In place of calculations or measurements, all entries below give a machine-learned model's estimate of what the named method would yield. Some random noise has been added.

For Cr(110) bonded to fluorite-type SrF2(111) with C at a dose of 4.3e14 cm^-2 in between (remark: not checked against measurements), the ML-estimated r2SCAN separation energy per unit area (after relaxation, impurity kept on the side that minimizes the energy) is 0.6 J/m².
System: the Au(001)/Al-ended 211 MAX-type Nb2AlC(0001) junction incorporating P at an areal density of 13.0 nm^-2 (remark: not checked against measurements); functional: ML-estimated r2SCAN; relaxed work of separation (cost per unit area of detaching the film, with the impurity on the more favourable face): about 0.9 J/m2.
For Ag(111) on La2SiO5(-101) (X1 oxyorthosilicate structure) with 9.0 Ti atoms per square nanometre trapped beneath the film (remark: not checked against measurements), the ML-estimated r2SCAN relaxed separation energy per unit area is 1.25 J/m2.
Note that the ML-estimated r2SCAN separation energy per unit area (after relaxation, impurity kept on the side that minimizes the energy) for Nb(110) in contact with Ta-ended Ta2B(001) (CuAl2 structure) across an interface containing an amount of Zr equivalent to 0.89 ML (remark: not checked against measurements) is 3.3 J/m².
We consider the CoAl(110)-on-V-ended aluminium diboride-type VB2(0001) interface carrying 4.7 atoms/nm² of H (remark: this method has passed no lab check, and failed one on pairs that react), for which the ML-estimated r2SCAN+rVV10 relaxed separation work (lower of the values for leaving the impurity on the film or on the substrate) is 4.0 J/m2.
The table lists the ML-estimated r2SCAN work of adhesion (energy per area to part the interface into relaxed surfaces, leaving the impurity where the energy is lower) for Au(001)/PtCoO2(01-12) (delafossite structure) with 4.6 Ti atoms per square nanometre between film and substrate (remark: not checked against measurements) as 2.64 J/m².
At the ML-estimated r2SCAN level, the interfacial work of separation for W(110) on ScB2(10-11) (aluminium diboride structure) with H at an areal density of 8.4 nm^-2 between them (remark: not checked against measurements) is 1.89 J/m2.
The ML-estimated r2SCAN+rVV10 result for the impurity-modified work of separation of the Ti(0001)-on-WC-ended W2C(110) (ζ-Fe2N structure) interface carrying 8.8 F atoms per square nanometre (remark: this method has passed no lab check, and failed one on pairs that react) is about 3.5 J/m2.
Method: ML-estimated r2SCAN+rVV10; property: film-substrate work of separation (including relaxation, with the impurity remaining on the surface where it is more stable); structure: the Cu(001)-on-Al2O3(0001) (corundum structure) interface carrying C impurities at 3.4e14 cm⁻² (remark: this method failed a lab check: a work of adhesion's change between two substrates); value: 1.2 J/m².
